Machine-learning estimates, not calculations

* tetragonal SnO₂(100)/tetragonal Pb₂ZrTiO₆(100) [perovskite (110)] interface: ML-predicted r2SCAN+rVV10 work of separation 2.5 J/m²